Rough figures, taken from calculations and perturbed at random

Compound & Space group & Case & Method & Remark & Result \\
\hline
α-quartz SiO$_{2}$ & - & C$_{O}$-C$_{Si}$ complex & approximate HSE06 & - & binding energy E$_{b}$ for C$_{O}^{×}$ + C$_{Si}^{×}$ → (C$_{O}$-C$_{Si}$)$^{×}$ (> 0 is attractive) 2.66 eV \\
monoclinic HfO$_{2}$ & P2$_{1}$/c, #14 & Al$_{Hf}$-Mg$_{Hf}$ complex & approximate HSE06 & the host may rearrange around Al_Hf–Mg_Hf(-1) & binding energy E$_{b}$ for Al$_{Hf}$′ + Mg$_{Hf}^{×}$ → (Al$_{Hf}$-Mg$_{Hf}$)′ (> 0 is attractive) 1.39 eV \\
beta-Ga$_{2}$O$_{3}$ & - & S$_{O}$-Ga$_{i}$ complex & approximate HSE06 & S_O–Ga_i(+3) may not be converged & binding energy E$_{b}$ for S$_{O}^{×}$ + Ga$_{i}^{•••}$ → (S$_{O}$-Ga$_{i}$)$^{•••}$ (> 0 is attractive) 0.36 eV \\
diamond cubic Si & Fd-3m & Sn on Si's site next to interstitial Co & approximate HSE06 & - & binding energy E$_{b}$ for Fermi level at the valence band maximum (> 0 is attractive) 0 eV \\
4H-SiC & P6$_{3}$mc, #186 & Sc$_{Si}$-V$_{Si}$ complex & approximate HSE06 & Sc_Si–v_Si(0) can rearrange into a lower defect; the host may rearrange around Sc_Si–v_Si(0); Sc_Si–v_Si can rearrange into a lower defect; v_Si can rearrange into a lower defect & binding energy E$_{b}$ for neutral pair from neutral constituents (> 0 is attractive) 1.11 eV \\
zinc-blende GaAs & F-43m & N on As's site next to Si on Ga's site & approximate HSE06 & - & binding energy E$_{b}$ for Fermi level in the middle of the gap (> 0 is attractive) -0.22 eV \\
corundum (Al$_{2}$O$_{3}$) & - & Ge$_{Al}$-H$_{i}$ complex & approximate HSE06 & some electrons of Ge_Al(-3) may be the host's own & binding energy E$_{b}$ for Fermi level at the conduction band minimum (> 0 is attractive) 0.3 eV \\
wurtzite AlN & P6$_{3}$mc, #186 & Ge$_{Al}$-Zn$_{Al}$ complex & approximate HSE06 & - & binding energy E$_{b}$ for Fermi level at the conduction band minimum (> 0 is attractive) -0.35 eV \\
InGaZnO$_{4}$ & P2/m, #10 & Si$_{Ga}$-O$_{i}$ complex, alloy in an ordered configuration & approximate HSE06 & - & binding energy E$_{b}$ for Si$_{Ga}^{•}$ + O$_{i}^{×}$ → (Si$_{Ga}$-O$_{i}$)$^{•}$ (> 0 is attractive) 0.12 eV \\
diamond (C) & - & O$_{C}$-O$_{C}$ complex & approximate HSE06 & - & binding energy E$_{b}$ for O$_{C}^{•}$ + O$_{C}^{•}$ → (O$_{C}$-O$_{C}$)$^{••}$ (> 0 is attractive) 4.66 eV \\
bixbyite In$_{2}$O$_{3}$ & Ia-3, #206 & V$_{O}$-V$_{O}$ complex & approximate HSE06 & - & binding energy E$_{b}$ for V$_{O}^{•}$ + V$_{O}^{•}$ → (V$_{O}$-V$_{O}$)$^{••}$ (> 0 is attractive) 0.71 eV \\
monoclinic ZrO$_{2}$ & P2$_{1}$/c, #14 & Ga$_{Zr}$-Sc$_{Zr}$ complex & approximate HSE06 & the host may rearrange around Ga_Zr–Sc_Zr(0) & binding energy E$_{b}$ for Ga$_{Zr}^{×}$ + Sc$_{Zr}^{×}$ → (Ga$_{Zr}$-Sc$_{Zr}$)$^{×}$ (> 0 is attractive) 1.08 eV \\